ML-HSE gives ordered Mg$_{0.5}$Hg$_{0.5}$S [P1] a predicted VBM–CBM gap of 2.40 eV. ML-HSE gives Cl$_{6}$K$_{2}$TlY [R3] a predicted VBM–CBM gap of 5.35 eV.